Estimates for ideal, clean interfaces

| Crystal | Method | Remark | Work of separation [J m⁻²] |
|---|---|---|---|
| In(110) (I4/mmm)/CdTe(100) (F-43m) stack | ML-predicted r2SCAN+rVV10 | this method failed a lab check: work of separation | 0.49 |
| GdScO₃(100) (Pnma)/Cu₂GeSe₃(010) (Cc) stack | ML-predicted r2SCAN+rVV10 | - | 1.11 |